Calculated results with some random noise added

Formula  Symmetry  Case  Theory  Remark  Result
rutile GeO2  -  H atom at an interstitial site beside a H atom at an interstitial site  approximate HSE06  at or just beyond a band edge in HSE06  thermodynamic +2/0 level above the valence band 3.91 eV
wurtzite GaN  -  F_i interstitial beside Be substituting for Ga  approximate HSE06  Be_Ga–F_i can rearrange into a lower defect  ε(0/-1) above the valence band maximum 1.8 eV
β-Ga2O3  -  Be_Ga substitution paired with N substituting for O  approximate HSE06  Be_Ga–N_O(+6) has rearranged away from the named sites; the host may rearrange around Be_Ga–N_O(+6); Be_Ga–N_O(+6) may not be converged; Be_Ga–N_O(+4) has rearranged away from the named sites; Be_Ga–N_O(+4) may not be converged; the host may rearrange around Be_Ga–N_O(+4)  +6/+4 charge-state transition energy above the VBM 0.57 eV
bixbyite Y2O3  -  V_O defect and Al substituting for Y on neighbouring sites  approximate HSE06  -  0/-1 charge-state transition energy above the VBM 4.96 eV
wurtzite ZnO  P63mc  Ag on Zn's site next to Mg on Zn's site  approximate HSE06  -  transition level above valence band (0/-1) 1.15 eV
polar orthorhombic HfO2  -  nearest-neighbour pair of a single Ta atom replacing Hf and one Zr atom in place of a host Hf atom  approximate HSE06  -  position of the +1/0 level above the VBM 4.59 eV
MgO  Fm-3m  complex of a N atom occupying an O site and Na replacing a Mg atom  approximate HSE06  -  0/-1 level relative to the VBM 1.84 eV
bulk 2H-MoS2  -  vacant Mo site adjacent to the Ti_Mo substitutional defect  approximate HSE06  -  thermodynamic charge transition level (0/-1) from the valence band 0.32 eV
wurtzite AlN  -  S on N's site next to S on N's site  approximate HSE06  -  transition level above valence band (+1/0) 5.48 eV
α-Al2O3  -  substitutional C on the O site immediately neighbouring H at an interstitial site  approximate HSE06  -  0/-1 ionization level above the VBM 3.52 eV
diamond cubic Si  Fd-3m  Pt_Si-F_i complex  approximate HSE06  -  +1/0 level, VBM-referenced 0.66 eV
InGaZnO4  P2/m  nearest-neighbour pair of the Ga monovacancy and W substituting for In, an ordered alloy  approximate HSE06  W_In–v_Ga can rearrange into a lower defect  ε(+2/+1) above the valence band maximum 0.27 eV
baddeleyite (ZrO2)  -  fluorine in place of one oxygen atom paired with a fluorine atom occupying an oxygen site  approximate HSE06  -  transition level above valence band (+1/0) 4.8 eV
quartz (SiO2)  P3221  one P atom in place of a host Si atom and substitutional Mg on the Si site side by side  approximate HSE06  the host may rearrange around Mg_Si–P_Si(+1)  transition level above valence band (+1/0) 1.52 eV
diamond  -  single P atom replacing C next to the C interstitial  approximate HSE06  P_C–C_i(+1) is lower with its parts further apart; the host may rearrange around P_C–C_i(-1)  transition level above valence band (+1/-1) 2.63 eV
HfZrO4  Pc  O_i interstitial, an ordered alloy  approximate HSE06  the host may rearrange around O_i(+2)  position of the +2/0 level above the VBM 0.89 eV
zinc-blende InP  F-43m  In monovacancy directly beside one Be atom in place of a host In atom  approximate HSE06  Be_In–v_In(0) can rearrange into a lower defect; the host may rearrange around Be_In–v_In(0); Be_In–v_In can rearrange into a lower defect  ε(0/-3) − E_V 0.85 eV
4H-SiC  P63mc  C_i-F_i complex  approximate HSE06  -  -1/-2 charge-state transition energy above the VBM 2.33 eV